La(001) on TiO2(101) (rutile structure) by ML-r²SCAN+rVV10 with HSE06 band edges => electron barrier 0.34 eV
Ce(001)/SrO-terminated cubic perovskite-type SrTiO$_{3}$(001) stack by ML-r²SCAN+rVV10 with HSE06 band edges => electron barrier 0.01 eV
Re(0001)/monoclinic tungsten trioxide-type WO$_{3}$(001) stack by ML-r²SCAN+rVV10 with HSE06 band edges => electron barrier 0.21 eV
Cd(0001)/rock salt-type MgO(001) stack by ML-r²SCAN+rVV10 with HSE06 band edges => electron barrier 3.58 eV
Sn(100)/monoclinic tungsten trioxide-type WO$_{3}$(001) stack by ML-r²SCAN+rVV10 with HSE06 band edges => electron barrier 0.21 eV
K(110)/lithium niobate-type LiTaO$_{3}$(11$\bar{2}$0) stack by ML-r²SCAN+rVV10 with HSE06 band edges => electron barrier 0.32 eV
Os(0001)/BaO-terminated cubic perovskite-type BaZrO$_{3}$(001) stack by ML-r²SCAN+rVV10 with HSE06 band edges => electron barrier 2.42 eV
Ir(001)/zinc blende-type BP(110) stack by ML-r²SCAN+rVV10 with HSE06 band edges => electron barrier 1.48 eV